Task: estimate the ML-DFT-r2SCAN result for the (100) facet of calcium fluoride bromide (space group P4/nmm).
Answer: ionisation energy 6.67 eV

Task: estimate the ML-DFT-r2SCAN result for the (11-23) facet of TbZn3As3 (space group R-3) (remark: 4f levels left out).
Answer: ionisation energy 4.43 eV

Q: What does ML-DFT-r2SCAN give for the (11-20) facet of Al4BiSb3 (space group R3m)?
A: The ionisation energy is 4.94 eV.

Q: What does ML-r²SCAN+U give for the (101) facet of Ca2CuO2I2 (space group P4/mcc)?
A: The ionisation energy is 5.38 eV.

Q: What does ML-r²SCAN+rVV10 give for the (111) facet of Fr3Ce3CuNi2Te9 (space group P-1)?
A: The ionisation energy is 3.81 eV.

Q: What does ML-DFT-r2SCAN give for the (11-20) facet of Mg2ScTaO6 (space group R-3)?
A: The ionisation energy is 6.80 eV.

Q: What does ML-r²SCAN+D4 give for the (011) facet of AlBN2 (space group Pna21)?
A: The ionisation energy is 5.83 eV.

Q: What does ML-DFT-r2SCAN give for the (021) facet of Na3Zn2BiO6 (space group C2/m)?
A: The ionisation energy is 4.82 eV.

Task: estimate the ML-r²SCAN+rVV10 result for the (001) surface of Cs2CaTa2O7 (space group I4/mmm).
Answer: ionisation energy 3.34 eV

Q: What does ML-DFT-r2SCAN give for the (001) surface of Cd2SnGeO6 (space group P21/c)?
A: The ionisation energy is 6.25 eV.

Task: estimate the ML-r²SCAN+rVV10 result for the (100) facet of ZnGa2SnAs2P2 (space group C2).
Answer: ionisation energy 5.19 eV

Q: What does ML-r²SCAN+D4 give for the (100) surface of NiPt3S4 (space group P42/m)?
A: The ionisation energy is 5.53 eV.

Q: What does ML-DFT-r2SCAN give for the (001) facet of SrSc2TiS6 (space group Pnma)?
A: The ionisation energy is 6.01 eV.

Q: What does ML-DFT-r2SCAN give for the (11-20) facet of AlSc3C3 (space group R3c)?
A: The ionisation energy is 3.21 eV.

Q: What does ML-r²SCAN+rVV10 give for the (100) facet of Se2Te (space group C2)?
A: The ionisation energy is 5.23 eV.

Task: estimate the ML-r²SCAN+rVV10 result for the (013) facet of ordered MgSe0.5S0.5 (space group Pmma).
Answer: ionisation energy 5.87 eV

Q: What does ML-DFT-r2SCAN give for the (102) facet of calcium selenite (space group P21)?
A: The ionisation energy is 6.29 eV.

Task: estimate the ML-DFT-r2SCAN result for the (001) surface of Y4Zr3Ge6N16 (space group Cc).
Answer: ionisation energy 5.01 eV

Q: What does ML-DFT-r2SCAN give for the (041) facet of AlRu2AsO8 (space group C222)?
A: The ionisation energy is 6.62 eV.

Task: estimate the ML-DFT-r2SCAN result for the (112) surface of Sr2VSbO6 (space group I4/m).
Answer: ionisation energy 4.54 eV

Task: estimate the ML-r²SCAN+U result for the (20-1) facet of TlCuAsRhO4 (space group C2/c).
Answer: ionisation energy 4.61 eV

Q: What does ML-DFT-r2SCAN give for the (100) facet of indium orthovanadate (space group I41/amd)?
A: The ionisation energy is 8.08 eV.

Q: What does ML-DFT-r2SCAN give for the (0001) facet of caesium hexafluoroplatinate(IV) (space group P-3m1)?
A: The ionisation energy is 6.16 eV.

Q: What does ML-DFT-r2SCAN give for the (11-2) facet of Co2Hf2SiO9 (space group C2/m)?
A: The ionisation energy is 6.31 eV.

Task: estimate the ML-DFT-r2SCAN result for the (102) facet of HfZr2GeO8 (space group I-42m).
Answer: ionisation energy 6.91 eV

Q: What does ML-r²SCAN+U+rVV10 give for the (10-10) facet of Sr3Ga2O6 (space group R3c)?
A: The ionisation energy is 4.65 eV.

Q: What does ML-r²SCAN+U+rVV10 give for the (001) facet of Cu2NiN2F4 (space group P2/m)?
A: The ionisation energy is 5.97 eV.

Task: estimate the ML-DFT-r2SCAN result for the (101) facet of Li2Sr2Ge5O13 (space group Pmmm).
Answer: ionisation energy 6.16 eV

Q: What does ML-r²SCAN+rVV10 give for the (10-1) facet of RbK2NpS4 (space group P2/m)?
A: The ionisation energy is 4.13 eV.

Q: What does ML-DFT-r2SCAN give for the (31-1) facet of CsRbHfO3 (space group C2/m)?
A: The ionisation energy is 3.96 eV.

Task: estimate the ML-DFT-r2SCAN result for the (0001) facet of Ba2Ge3O8 (space group P-3).
Answer: ionisation energy 4.45 eV

Q: What does ML-DFT-r2SCAN give for the (21-34) facet of lead metagermanate (space group R-3)?
A: The ionisation energy is 5.94 eV.